Properties predicted by machine learning for possibly hypothetical materials (not simulated directly)

ML-hybrid DFT (HSE06) run on Na2UO4 (sodium monouranate) in Pbam, orthorhombic, (010) surface plane, from the bulk band edges finished: ionisation energy = 6.20 eV
ML-DFT (r2SCAN) run on (110)-oriented Bi12SnO20 surface in I23, cubic, from the bulk band edges finished: ionisation energy = 5.66 eV
ML-DFT (r2SCAN) run on Ag3PS4 (silver tetrathiophosphate) in P-43n, cubic, (100) surface plane, from the bulk band edges finished: ionisation energy = 5.53 eV
ML-hybrid DFT (HSE06) run on SrMnBr4 in I41/a, (112) surface, from the bulk band edges finished: ionisation energy = 7.70 eV
ML-r2SCAN+rVV10 run on CsSrCl3 (cesium strontium chloride) in P2_1/c, monoclinic, (010) surface plane, from the bulk band edges finished: ionisation energy = 7.02 eV
ML-hybrid DFT (HSE06) run on (112)-oriented Ho(OH)2Cl surface in P-4m2, tetragonal, from the bulk band edges (remark: 4f levels left out) finished: ionisation energy = 7.54 eV
ML-hybrid DFT (HSE06) run on MoN2 (molybdenum dinitride) in P6_3/mmc, hexagonal, (0001) surface plane, from the bulk band edges finished: ionisation energy = 7.17 eV
ML-DFT (r2SCAN) run on (021)-oriented BaMgH4 surface in Cmcm, orthorhombic, from the bulk band edges finished: ionisation energy = 4.57 eV